At the ML-r2SCAN+D3 level, amorphous Se₀.₅₄Sb₀.₃₈Si₀.₀₈ (remark: a learned potential made the glass) shows an energy of formation (E_form) of -0.20 eV per atom.
According to ML-HSE06, Mg3Sb(PO4)4 (Pm) has a predicted bandgap of 1.13 eV.
At the ML model of a dielectric-dependent hybrid+SOC level, the junction between β-(Al₀.₃₇₅Ga₀.₆₂₅)₂O₃ and β-AlGaO₃, strained to β-Ga₂O₃ (010) (remark: this method failed a lab check) shows a CBO (β-AlGaO₃ − β-Al₀.₇₅Ga₁.₂₅O₃) of 0.31 eV.
According to ML-PBEsol, Y₃Zr₆Sc₃Ni₂As₄ (I4/mmm) has a B0 of 100 GPa.
According to ML-r2SCAN+rVV10 with HSE06 band edges, the 6H SiC(101̄0)/orthorhombic GeSe(001) heterointerface has a VBO (SiC − GeSe) of -1.08 eV.
According to ML-r2SCAN, Ga₄Si (C2/m) has a shear modulus μ of 18.3 GPa.
At the ML-r2SCAN+rVV10 level, Na2Ti6O13 (C2/m) shows a formation energy of -3.19 eV per atom.
According to ML-DD-RSH-CAM, oxygen-site carbon in Al₁₆O₂₃ (P1) (remark: further charges may be stable) has a donor level (+/0) above Ev of 2.11 eV.